Neither calculated nor measured, every value below is a machine-learned model's estimate of what the named method would find. Some random noise has been added.

For the relaxed adhesion energy (work per area to split the interface, minimized over which surface keeps the impurity) of Ag (111) deposited over 7.6 atoms of F per square nanometre on ZrN (001) (remark: this method has passed no lab check, and failed one on pairs that react), estimated r2SCAN+rVV10 yields 0.7 J/m².
Checked the estimated r2SCAN+rVV10 relaxed interfacial work of separation for the Sb (0001)/S-terminated Ti2SC (0001) interface after the addition of 1.0e15 atoms/cm² of S (remark: this method has passed no lab check, and failed one on pairs that react) and got 0.4 J/m².
We report the estimated r2SCAN+rVV10 relaxed film-substrate work of separation for an interface holding 5.6 S atoms per square nanometre between Sb (0001) and AlN (11-20) (remark: this method failed its lab check) as 0.4 J/m².
Property: association energy for neutral defects (positive if bound); system: the C–vacancy complex (C_Ga–V_Ga) in zinc-blende GaP (F-43m, No. 216); estimated HSE06 hybrid DFT value: 2.1 eV.
